Predictions of a model fitted to DFT for possibly hypothetical materials (not simulated directly)

Ag1 La3 Sn1 Te7 in P63 by ML-r2SCAN+rVV10 => cv at 298 K 0.192 J/g·K
O1 S1 Zn2 in I-42d by ML-r2SCAN meta-GGA => cv at 298 K 0.480 J/g·K
Ag1 La1 P2 Se6 in P-31c by ML-r2SCAN+rVV10 => cv at 298 K 0.292 J/g·K
Gd2Si4CN6 in P21/c by ML-r2SCAN meta-GGA => cv at 298 K 0.392 J/g·K
Ca16Y8In4Ni3Pd2 in Fmm2 by ML-r2SCAN meta-GGA => cv at 298 K 0.367 J/g·K
Na3TaO4 in C2/m by ML-r2SCAN meta-GGA => cv at 298 K 0.509 J/g·K
BiYIn2O6 in R3 by ML-r2SCAN meta-GGA => cv at 298 K 0.334 J/g·K
Ga1 N3 Sr3 in P4/mmm by ML-r2SCAN meta-GGA => cv at 298 K 0.404 J/g·K
Ti2GeSi in P63/mmc by ML-r2SCAN meta-GGA => cv at 298 K 0.450 J/g·K
K1 Mn1 P1 in P21/c by ML-r2SCAN+rVV10 => cv at 298 K 0.559 J/g·K
Al2 Cu1 Na1 Se4 in I-42m by ML-r2SCAN meta-GGA => cv at 298 K 0.405 J/g·K
FrTcO4 in Pnma by ML-r2SCAN meta-GGA => cv at 298 K 0.311 J/g·K
HgCdSe2 in Pmn21 by ML-r2SCAN+rVV10 => cv at 298 K 0.205 J/g·K
O6 Pa2 Sr1 in Immm by ML-r2SCAN meta-GGA => cv at 298 K 0.284 J/g·K
Al11 In1 S17 in P63/mmc by ML-r2SCAN meta-GGA => cv at 298 K 0.644 J/g·K
Hf1 O6 Sr1 Te1 in P312 by ML-r2SCAN meta-GGA => cv at 298 K 0.342 J/g·K
Be1 F3 Tl1 in P212121 by ML-r2SCAN meta-GGA => cv at 298 K 0.366 J/g·K
Mg1 Nd2 O6 Si1 in P21/c by ML-r2SCAN meta-GGA => cv at 298 K 0.416 J/g·K
Na2 S3 Zr1 in C2/m by ML-r2SCAN meta-GGA => cv at 298 K 0.591 J/g·K
Ag4 Cu4 La3 in Immm by ML-r2SCAN meta-GGA => cv at 298 K 0.245 J/g·K
La2 Mg1 S6 W1 in Fd-3m by ML-r2SCAN meta-GGA => cv at 298 K 0.339 J/g·K
Al5 Cu6 Mn1 in Pm by ML-r2SCAN meta-GGA => cv at 298 K 0.485 J/g·K
Ru1 Sc2 in Fddd by ML-r2SCAN meta-GGA => cv at 298 K 0.365 J/g·K
Cl6 La1 Mg1 Rb1 in P-31c by ML-r2SCAN+rVV10 => cv at 298 K 0.462 J/g·K